Task: estimate the ML-HSE result for C₁₀H₁₀Cl₂Sn₂O₈ in P2₁/c, no. 14.
Answer: estimated least direct gap 4.26 eV

Task: estimate the ML-r2SCAN with spin–orbit coupling result for Cu1 Ga1 Hf4 La2 O13 in Imma, no. 74.
Answer: valence spin splitting 0.00 meV

Q: What does ML-DD-r2SCANH with spin-orbit coupling give for Be3 Bi4 Cd7 O17 in Fddd, no. 70?
A: The excess of the least direct gap over the band gap by DD-r2SCANH is 0.048 eV.

Q: What does ML-r2SCAN with spin–orbit coupling give for Ba3 Pt1 S4 in I4/mmm, no. 139?
A: The r2SCAN gap with the coupling is 0.85 eV.

Task: estimate the ML-r²SCAN result for Bi1 K1 Se6 V2 in P2₁, no. 4.
Answer: largest shear thickness coupling k2 4.5 %

Q: What does ML-r²SCAN give for As3 Ru4 Sr1 in P4/mmm, no. 123?
A: The Debye temperature is 291 K.

Task: estimate the ML-r²SCAN result for MnAu7 in Fm-3m.
Answer: cohesive energy with spin-orbit coupling 3.65 eV/atom

Task: estimate the ML-r2SCAN+rVV10 result for As2 Ca6 Te5 Yb2 in R3̄m, no. 166.
Answer: density 5.11 g/cm³

Q: What does ML-r²SCAN give for H4 Li1 Mn1 in P2₁/c, no. 14?
A: The states at the Fermi level is 0.081 per eV per atom.

Q: What does ML-r²SCAN give for Ba4 Ga3 Pd1 in Pmm2, no. 25?
A: The unscreened plasma energy of free electrons is 2.26 eV.

Task: estimate the ML-r2SCAN+rVV10 result for Ag1 Hf1 Po2 Rb1 Se2 Te5 in I4̄, no. 82.
Answer: vibrational free energy (1000 K) -564 meV/atom

Task: estimate the ML-r2SCAN with spin–orbit coupling result for Co2 F7 K2 Li1 in I4/mmm, no. 139.
Answer: conduction spin splitting coefficient α 0.0000 eV Å

Task: estimate the ML-r²SCAN result for S3Au8 in C2/m.
Answer: least unscreened plasma energy over polarisations 1.45 eV

Task: estimate the ML-r²SCAN result for Cu4 In3 in R3̄, no. 148.
Answer: width of hyperbolic range 0.000 eV

Q: What does ML-r2SCAN+rVV10 give for In1 S1 Sb1 in Pm, no. 6 (300 K)?
A: The four phonon percent of heat carrying phonons scattering is 14.4.

Task: estimate the ML-r2SCAN+rVV10 result for Ge16 O2 Se7 Te7 in P1̄, no. 2.
Answer: vibrational free energy (1000 K) -460 meV/atom

Q: What does ML-r2SCAN with HSE06 band edges give for a native Ge interstitial in Ge1 Mg2 O4 in Pbam, no. 55 (remark: further charges may be stable)?
A: The transition level below conduction band (0/-1) is 0.73 eV.

Q: What does ML-r2SCAN+U and HSE06 give for Al2 O7 V4 in Cmce, no. 64?
A: The ionic permittivity is 4.01.

Task: estimate the ML-r²SCAN result for Ni7 Si1 in I4/mmm, no. 139.
Answer: interband ε2 (0.75 eV) 70

Task: estimate the ML-r2SCAN+rVV10 result for As2 Ga2 Sr1 in P6₃/mmc, no. 194.
Answer: mean sound speed 3.19 km/s

Task: estimate the ML-r²SCAN result for ScIn3 in I4/mmm.
Answer: cohesive energy 3.14 eV/atom

Q: What does ML-r²SCAN give for B1 Gd1 Ru3 in Pm3̄m, no. 221?
A: The reflectance (650 nm) is 47.8 %.

Q: What does ML-r²SCAN give for Ce1 Sn3 in Pm3̄m, no. 221?
A: The size of the spin polarisation at Fermi level is 1.0 %.

Task: estimate the ML-r²SCAN result for Mo2 Nd1 O9 Sb1 in C2/c, no. 15.
Answer: vibrational free energy (50 K) 67.4 meV/atom

Task: estimate the ML-r²SCAN result for Ga1 Ni9 Sb2 in P4/mmm, no. 123.
Answer: volume 12.0 Å³ per atom

Q: What does ML-r2SCAN+rVV10 give for Br8 Cr4 Cu1 Ga1 in F4̄3m, no. 216 (300 K)?
A: The median lifetime (heat carriers) is 9.4 ps.

Task: estimate the ML-r2SCAN+rVV10 and r2SCAN result for As1 K1 P2 S6 in P2₁, no. 4.
Answer: largest longitudinal d 20.0 pC/N

Q: What does ML-r²SCAN give for Ag4 Mg12 Pd3 Pt1 in Cc, no. 9?
A: The interband ε2 (1.25 eV) is 24.3.

Task: estimate the ML-r²SCAN result for Ge1 Ni2 Sr1 in P6₃/mmc, no. 194.
Answer: reflectance (633 nm) 49.2 %

Q: What does ML-r2SCAN+U shifted to the HSE06 gap give for Cr3 La1 O6 in Pnma, no. 62?
A: The Abbe number is 27.9.

Task: estimate the ML-r2SCAN with spin–orbit coupling result for Ag1 Br6 Cr1 Fr2 in I4/mmm, no. 139.
Answer: valence spin splitting coefficient α 0.0000 eV Å

Q: What does ML-r2SCAN+U shifted to the HSE06 gap give for Al2 Ir2 O15 Ru2 Y2 in P1̄, no. 2?
A: The direct absorption at 589 nm is 28.7 per μm.